Properties predicted by machine learning for known or invented materials:

## La$_6$Si$_2$Zn(112) surface (space group Immm)
ML-RPBE results
adsorption energy of O by RPBE: -3.15 eV

## K2LaY8Te5S2 (space group P63/mmc)
ML-r2SCAN+rVV10 results
predicted band gap: 0.00 eV

## Li6Gd(BO3)3 (space group P-43m)
ML-hybrid DFT (HSE06) results
electronic permittivity: 2.70

## Bi (space group C2/m), isolated Sn impurity
ML-r2SCAN+rVV10 results
heat of solution from its element: 0.20 eV

## amorphous Se73Y27 oxide
ML-DFT (r2SCAN) results
remark: a learned potential made the glass
predicted gap with tail states: 3.34 eV

## Cr$_2$GeSe$_4$(102) surface (space group I$\bar{4}$2m)
ML-DFT (r2SCAN) results
adsorption energy of OOH by r2SCAN: 3.39 eV

## P16GaMo15O48 (space group P-1)
ML-r2SCAN+U results
shear modulus: 35.7 GPa

## amorphous B63Ti37 at 2.577 g/cm³
ML-r2SCAN+rVV10 results
remark: a learned potential made the glass
Young's modulus: 328 GPa

## As$_3$Mn$_5$ (space group Pbam)
ML-DFT (r2SCAN) results
remark: without LO-TO splitting
highest zone-center phonon frequency: 272 cm⁻¹

## indium arsenide/MgSe$_{0.9375}$Te$_{0.0625}$ heterostructure (substrate: GaAs(110))
ML-HSE06 with spin–orbit coupling results
remark: this method failed a lab check
electron barrier from the first layer into the second: 0.89 eV

## Mg$_{0.56}$Ge$_{0.44}$O$_{1.44}$ glass
ML-DFT (r2SCAN) results
remark: a learned potential made the glass
predicted gap with tail states: 3.53 eV

## Ca$_3$O$_6$Sc$_2$ (space group I4/mmm), zirconium substituting for scandium (ZrSc)
ML-hybrid DFT (HSE06) results
remark: further charges may be stable
transition level above valence band (+1/0): 3.81 eV

## Fe$_2$MoO$_{13}$SnW$_2$Y$_2$ (space group P$\bar{1}$)
ML-r2SCAN+U results
bulk modulus: 150 GPa

## Ba$_5$N$_6$Zr$_2$ (space group P$\bar{1}$)
ML-hybrid DFT (HSE06) results
predicted band gap: 2.31 eV

## tellurium in rhodium at 450 K
ML-DFT (r2SCAN) results
free energy of segregation to grain boundaries: -0.95 eV

## Bi2PbSnSe4 (space group I-42m)
ML-r2SCAN+rVV10 results
formation energy: -0.37 eV per atom

## CdS$_4$V$_2$ (space group I4$_1$22), fluorine substituting for sulfur (F$_\text{S}$)
an ML model of the study of a defect (r2SCAN+rVV10, against HSE06's band edges) results
remark: further charges may be stable
defect's formation energy in mid-gap, under the growth that favours it: 0.79 eV

## Al$_{0.43}$Si$_{0.31}$Mg$_{0.26}$O$_{1.525}$ glass
ML-DFT (r2SCAN) results
remark: a learned potential made the glass
predicted gap with tail states: 4.18 eV

## BaO$_{11}$V$_6$ (space group Cmcm)
ML-r2SCAN+U results
shear modulus: 86 GPa

## SiMgScO$_x$N$_y$ glass (Si:Mg:Sc = 84:9:7, O:N = 61:39)
ML-DFT (r2SCAN) results
remark: a learned potential made the glass
predicted gap with tail states: 3.15 eV

## amorphous Al$_{0.6}$Ta$_{0.4}$O$_{1.9}$/Si$_3$Ge
ML-r2SCAN with hybrid band edges results
remark: a learned potential made the glass; this method failed a lab check
electron barrier: 1.30 eV

## F$_2$Mn$_3$O$_4$ (space group P2$_1$/c)
ML-r2SCAN+U results
hole mass: 3.9 m_e

## Gd$_9$O$_{27}$Re$_3$W (space group P3)
ML-DFT (r2SCAN) results
predicted band gap: 2.18 eV

## Si3BC3P (space group R3m), neutral P vacancy, P-rich
ML-DFT (r2SCAN) results
formation energy: 4.95 eV